Estimated by a model fitted to DFT

{"compound": "P4/mmm PdHg (101)/I4/mmm Ba2ZrO4 (001)", "method": "surrogate r2SCAN+rVV10", "remark": "this method failed a lab check: work of separation", "work of separation [J/m²]": 0.65}
{"compound": "P-3m1 CaZn2P2 (0001)/Pm-3m cesium lead fluoride (100)", "method": "surrogate r2SCAN+rVV10", "work of separation [J/m²]": 0.51}
{"compound": "Pm-3m HfRu (110)/R-3c lanthanum aluminate (01-12)", "method": "surrogate r2SCAN+rVV10", "remark": "this method failed a lab check: work of separation", "work of separation [J/m²]": 1.79}
{"compound": "I41/amd yttrium disilicide (101)/Pm-3m TiRe (111)", "method": "surrogate r2SCAN+rVV10", "work of separation [J/m²]": 4.96}
{"compound": "Pnma nickel germanide (001)/P4/nmm tin monoxide (001)", "method": "surrogate r2SCAN+rVV10", "remark": "this method failed a lab check: work of separation", "work of separation [J/m²]": 0.72}
{"compound": "niobium (110)/tantalum disilicide (10−11) stack", "method": "surrogate r2SCAN+rVV10", "remark": "this method has passed no lab check, and failed one on pairs that react", "work of separation [J/m²]": 4.01}
{"compound": "P63/mmc osmium (10-10)/Pbcn ditungsten carbide (101)", "method": "surrogate r2SCAN+rVV10", "work of separation [J/m²]": 5.24}
{"compound": "Pm-3m ErMg(100) on Fm-3m MgO(100)", "method": "surrogate r2SCAN+rVV10", "remark": "this method failed a lab check: work of separation", "work of separation [J/m²]": 0.94}
{"compound": "I4/m Nb5Se4 (100)/Pm-3m FeCo (110)", "method": "surrogate r2SCAN+rVV10", "work of separation [J/m²]": 1.83}
{"compound": "P4/mmm FeNi (001)/Fm-3m copper (111)", "method": "surrogate r2SCAN+rVV10", "work of separation [J/m²]": 3.24}
{"compound": "Cmcm Pd3Te2(010) on I-42m Ag2ZnSnS4(001)", "method": "surrogate r2SCAN+rVV10", "remark": "this method failed a lab check: work of separation", "work of separation [J/m²]": 0.95}
{"compound": "C2/m Ni3Sn4(001) on P4/nmm PbClF(001)", "method": "surrogate r2SCAN+rVV10", "remark": "this method failed a lab check: work of separation", "work of separation [J/m²]": 0.45}